At the ML-r²SCAN level, Zn<sub>2</sub>Ti<sub>2</sub>GaB<sub>5</sub> (space group P-3m1, #164) shows a cohesive energy of 5.12 eV/atom. At the ML-r²SCAN level, CuP<sub>2</sub> (copper diphosphide) (space group P2<sub>1</sub>/c, #14) shows a cohesive energy of 3.69 eV/atom.